Estimated by a model fitted to DFT

Q: What does surrogate r²SCAN+rVV10 give for BN(0001) (P6_3/mmc)/ZnGeO3(0001) (R-3)?
A: The work of separation is 0.5 J/m2.

Q: What does surrogate r²SCAN+rVV10 give for SrHg(100) (Pm-3m)/NbN(10-11) (P-6m2)?
A: The work of separation is 2.2 J/m2.

Q: What does surrogate r²SCAN+rVV10 give for P63/mmc VP(10-10) on Pm-3m Ca3PN(110) (remark: this method failed a lab check: work of separation)?
A: The work of separation is 0.9 J/m2.

Q: What does surrogate r²SCAN+rVV10 give for Ir(001) on Ta2C(01−11) (anti-CdI2 structure) (remark: this method has passed no lab check, and failed one on pairs that react)?
A: The work of separation is 5.4 J/m2.

Q: What does surrogate r²SCAN+rVV10 give for Os(0001) on top of OsB2(110) (remark: this method has passed no lab check, and failed one on pairs that react)?
A: The work of separation is 4.6 J/m2.

Q: What does surrogate r²SCAN+rVV10 give for Fd-3m HfW2(100) on P4/mmm CoPt(101)?
A: The work of separation is 4.5 J/m2.

Task: estimate the surrogate r²SCAN+rVV10 result for P4/mmm CoPt(100) on Cmcm Pd3Te2(010).
Answer: work of separation 3.2 J/m2

Q: What does surrogate r²SCAN+rVV10 give for Mo3Te4(01-12) (R-3)/Bi12GeO20(110) (I23) (remark: this method failed a lab check: work of separation)?
A: The work of separation is 0.3 J/m2.

Q: What does surrogate r²SCAN+rVV10 give for MoB2(01-12) (R-3m)/WSi2(110) (I4/mmm)?
A: The work of separation is 3.6 J/m2.

Q: What does surrogate r²SCAN+rVV10 give for P6/mmm HfB2(10-11) on P63/mmc Ta2GaC(0001)?
A: The work of separation is 4.7 J/m2.

Q: What does surrogate r²SCAN+rVV10 give for Ir(001) on top of 4H-type SiC(10−10) (remark: this method failed its lab check)?
A: The work of separation is 4 J/m2.

Task: estimate the surrogate r²SCAN+rVV10 result for ScVO4(110) (I4_1/amd)/MgSb2O6(001) (P4_2/mnm).
Answer: work of separation 1.2 J/m2

Task: estimate the surrogate r²SCAN+rVV10 result for I4/mmm RbAgO(101) on P-31m SrSb2O6(10-11).
Answer: work of separation 0.7 J/m2

Task: estimate the surrogate r²SCAN+rVV10 result for CuAl(11-2) (C2/m)/PrOI(001) (P4/nmm) (remark: this method failed a lab check: work of separation).
Answer: work of separation 0.3 J/m2

Task: estimate the surrogate r²SCAN+rVV10 result for Cs2PtC2(10-10) (P-3m1)/ZnCr2O4(111) (Fd-3m).
Answer: work of separation 0.8 J/m2

Task: estimate the surrogate r²SCAN+rVV10 result for I4/mcm W2B(211) on P-31m SrSb2O6(11-20) (remark: this method failed a lab check: work of separation).
Answer: work of separation 3.2 J/m2

Q: What does surrogate r²SCAN+rVV10 give for LuPd(100) (Pm-3m)/NbO(110) (Pm-3m)?
A: The work of separation is 2.7 J/m2.

Task: estimate the surrogate r²SCAN+rVV10 result for TiTe2(0001) (P-3m1)/ScRh3(111) (Pm-3m).
Answer: work of separation 1.8 J/m2

Q: What does surrogate r²SCAN+rVV10 give for W(110) (Im-3m)/TaTe2(20-1) (C2/m)?
A: The work of separation is 1.6 J/m2.

Q: What does surrogate r²SCAN+rVV10 give for Ga2AsP(001) (P-4m2) [zincblende (100)]/GaAs(100) (F-43m)?
A: The work of separation is 2.8 J/m2.

Q: What does surrogate r²SCAN+rVV10 give for Cr(110) on top of MgSiN2(100) (remark: this method failed its lab check)?
A: The work of separation is 2.9 J/m2.

Task: estimate the surrogate r²SCAN+rVV10 result for NbRu(101) (P4/mmm)/Nb2AlC(10-10) (P6_3/mmc).
Answer: work of separation 3.7 J/m2

Q: What does surrogate r²SCAN+rVV10 give for Rb2CaH4(001) (I4/mmm)/SrS(100) (Fm-3m)?
A: The work of separation is 0.5 J/m2.

Task: estimate the surrogate r²SCAN+rVV10 result for Fm-3m TaN(100) on P6/mmm YCu5(10-10).
Answer: work of separation 2.5 J/m2

Task: estimate the surrogate r²SCAN+rVV10 result for Pnma BaCu2Se2(001) on F-43m TaRuSb(110).
Answer: work of separation 2.3 J/m2

Task: estimate the surrogate r²SCAN+rVV10 result for Rh2P(110) (Fm-3m)/NiB(010) (Cmcm).
Answer: work of separation 2.8 J/m2

Q: What does surrogate r²SCAN+rVV10 give for Ru(0001) (P6_3/mmc)/NaYS2(0001) (R-3m) (remark: this method failed a lab check: work of separation)?
A: The work of separation is 0.5 J/m2.

Task: estimate the surrogate r²SCAN+rVV10 result for Pd(001) on top of YPO4(100) (remark: this method failed a lab check: a work of adhesion's change between two substrates).
Answer: work of separation 0.9 J/m2

Q: What does surrogate r²SCAN+rVV10 give for CoSn2(101) (I4/mcm)/NiB(111) (Cmcm)?
A: The work of separation is 1.9 J/m2.

Q: What does surrogate r²SCAN+rVV10 give for Ir(111) on Si3N4(0001) (β-silicon nitride structure) (remark: this method failed its lab check)?
A: The work of separation is 2.9 J/m2.

Q: What does surrogate r²SCAN+rVV10 give for TcP3(100) (Pnma)/GaN(10-10) (P6_3mc)?
A: The work of separation is 2.4 J/m2.

Q: What does surrogate r²SCAN+rVV10 give for Na2HgO2(001) (I4/mmm)/BeSe(100) (F-43m)?
A: The work of separation is 1.1 J/m2.